Machine-learning estimates for possibly hypothetical materials (not simulated directly):

The (010) surface of NH$_4$Mo$_6$Se$_{12}$·3NH$_3$ (Pc) was studied in ML-r2SCAN+rVV10, where its surface energy equals 0.25 J/m².
Within an ML model of a dielectric-dependent hybrid + SOC, BaSnO3/KTaO3 on AgNbO3(001) (remark: this method failed a lab check) is found to have an electron barrier from the first layer into the second of 0.33 eV.
Within ML-r2SCAN meta-GGA, a neutral O vacancy in GeSi2O6 (P42/mnm) (O-rich) is found to have a formation energy of 5.51 eV.
Within ML-r2SCAN meta-GGA, Ti$_3$Mo$_2$Si$_3$C (P6$_3$/mcm) is found to have a bulk modulus of 208 GPa.
The (10$\bar{1}$4) surface of lutetium fluoride (P$\bar{3}$c1) was studied in ML-r2SCAN meta-GGA, where its ionization energy equals 9.08 eV.
Within ML-r2SCAN meta-GGA, Sc$_2$Co$_{21}$Re$_6$ (Fm$\bar{3}$m) (remark: without LO-TO splitting) is found to have a highest zone-center phonon of 347 cm⁻¹.
Within ML-r2SCAN with HSE06's shift, amorphous Ge45Ga12Se32Te11 (remark: a learned potential made the glass; this method failed a lab check) is found to have a predicted Tauc gap of 0.63 eV.
Within ML-r2SCAN+rVV10 with HSE06 band edges, Im-3m Fe(110) on I4122 CdAs2(100), fit 3 (remark: this method failed a lab check) is found to have an electron barrier of 0.10 eV.
Bi$_4$Ge$_3$O$_{12}$(100) (I$\bar{4}$3d) covered by Au(111) (Fm$\bar{3}$m) was studied in ML-r2SCAN+rVV10 with HSE06 band edges (remark: this method failed a lab check), where its electron barrier equals 2.09 eV.
Within ML-r2SCAN meta-GGA, Ir4Ge4Fe (I4/mmm) is found to have a predicted band gap of 0.00 eV.
FrAgF$_4$ (Immm) was studied in ML-r2SCAN meta-GGA, where its electron effective mass equals 4.3 electron masses.
The (01$\bar{1}$2) surface of ScAgO$_2$ (R$\bar{3}$m) was studied in ML-r2SCAN meta-GGA, where its ionization energy equals 5.45 eV.
CaY$_2$Sc$_7$Sb$_2$S$_2$ (P6$_3$mc) was studied in ML-r2SCAN meta-GGA, where its shear modulus equals 40.6 GPa.
Within ML-r2SCAN+rVV10, RbSiO(NO$_3$)$_3$ (P2$_1$) (remark: without LO-TO splitting) is found to have a highest zone-center phonon of 1625 cm⁻¹.
Within ML-r2SCAN+rVV10, TiS$_2$(0001) (P$\bar{3}$m1) deposited on GaAs(111)B (F$\bar{4}$3m) (remark: this method failed a lab check) is found to have a work of separation of 0.56 J/m².
TlV$_2$PS$_{10}$ (Pc) was studied in ML-HSEsol, where its static dielectric constant equals 10.8.
The neutral silicon vacancy (V$_\text{Si}$) in thorium monosilicide (Fm$\bar{3}$m) (Si-rich) was studied in ML-r2SCAN meta-GGA, where its formation energy equals 1.86 eV.
Within ML-r2SCAN+rVV10, a pair of S_Pt and Pt_S antisite defects in PtS$_2$O$_8$ (C2/m) (charge: 0) is found to have an energy to exchange two nearby atoms of 2.67 eV.
amorphous Sb86Mg8Ti6 oxide was studied in ML-r2SCAN meta-GGA (remark: a learned potential made the glass), where its formation energy equals -1.92 eV/atom.
the largely disordered Pb$_3$Pt/amorphous ZrO$_2$ interface was studied in ML-r2SCAN meta-GGA (remark: a learned potential made the glass), where its unrelaxed work of separation equals 0.34 J/m².
MgBr$_2$(0001) (P$\bar{3}$m1) on Rb$_2$S(111) (Fm$\bar{3}$m) was studied in ML-r2SCAN+rVV10 with HSE06 band edges, where its valence offset (film less substrate) equals -4.27 eV.
Within an ML model of a dielectric-dependent hybrid + SOC, a β-Al$_{0.5}$Ga$_{1.5}$O$_3$/β-Al$_{1.25}$In$_{0.5}$Ga$_{0.25}$O$_3$ heterostructure grown on β-Al$_{0.5}$In$_{0.25}$Ga$_{1.25}$O$_3$($\bar{2}$01) (remark: this method failed a lab check) is found to have a hole barrier from the first layer into the second of -0.07 eV.
TlScMo$_2$O$_8$ (P$\bar{3}$m1) was studied in ML-r2SCAN meta-GGA, where its bulk modulus equals 37.0 GPa.
The (301) surface of W$_4$Au$_5$ (I4/mmm) was studied in ML-r2SCAN meta-GGA, where its work function equals 5.00 eV.